Approximate values: calculated results with some random noise added.

The approximate r2SCAN+rVV10 with HSE06 band edges value of the valence offset (film less substrate) for tetragonal Ba₄As₂O(101) on top of tetragonal CuBSe₂(103) is about 1.06 eV.
Approximate r2SCAN+rVV10 with HSE06 band edges puts the valence offset (film less substrate) for Fm-3m Rb2SnCl6(100) on Fm-3m RbCl(100) at -0.5 eV.
If approximate r2SCAN+rVV10 with HSE06 band edges is used for tetragonal manganese(II) fluoride (100) on top of cubic cesium auride (110), the resulting valence offset (film less substrate) is about -2.33 eV.
The predicted valence offset (film less substrate) for monoclinic scandium niobate (110) on top of cubic lead selenide (110), using approximate r2SCAN+rVV10 with HSE06 band edges, is -3.57 eV.
For I4/mmm Rb2CaH4(001) on P-4m2 InGaSb2(001) [zincblende (100)], the valence offset (film less substrate) expected from approximate r2SCAN+rVV10 with HSE06 band edges is -3.13 eV.
System: orthorhombic calcium metaniobate (010) on top of tetragonal zirconia(001); functional: approximate r2SCAN+rVV10 with HSE06 band edges; valence offset (film less substrate): -0.07 eV.
In the approximate r2SCAN+rVV10 with HSE06 band edges description of orthorhombic barium hydride (001) on top of cubic magnesium oxide (100), the valence offset (film less substrate) is 0.9 eV.
For P3121 Te(10-10) on I-42m Cu2ZnGeS4(110), the approximate r2SCAN+rVV10 with HSE06 band edges valence offset (film less substrate) is about 0.9 eV.
For orthorhombic iron diphosphide (010) on top of monoclinic yttrium disilicate (110), approximate r2SCAN+rVV10 with HSE06 band edges gives the valence offset (film less substrate) as 1.92 eV.
The approximate r2SCAN+rVV10 with HSE06 band edges prediction for the valence offset (film less substrate) of Fm-3m PbTe(110) on Pm-3m CsCl(110) is about 2.25 eV.
The valence offset (film less substrate) obtained with approximate r2SCAN+rVV10 with HSE06 band edges for monoclinic scandium tantalate (110) on top of cubic ScNiSb(110) is about -4.8 eV.
The value we adopt for the approximate r2SCAN+rVV10 with HSE06 band edges valence offset (film less substrate) of tetragonal CdZnTe₂(112) [zincblende (110)] on top of cubic zirconia(110) is about 2.72 eV.
Property: valence offset (film less substrate); system: F-43m BP(110) on P21/c Sr2B2O5(001); approximate r2SCAN+rVV10 with HSE06 band edges value: 2.72 eV.
With exchange and correlation described by approximate r2SCAN+rVV10 with HSE06 band edges, the valence offset (film less substrate) for cubic copper(I) iodide (110) on top of cubic cuprous oxide (110) is 0.36 eV.
At the approximate r2SCAN+rVV10 with HSE06 band edges level, the valence offset (film less substrate) for I-42d MgGeP2(100) on Cmcm Ta3N5(110) is about 1.05 eV.
